crystal & space group & functional & cohesive energy [eV/atom] \\
\hline
Y$_3$Mg$_2$RhIr$_2$Ga & Amm2 & ML-DFT-r2SCAN & 5.03 \\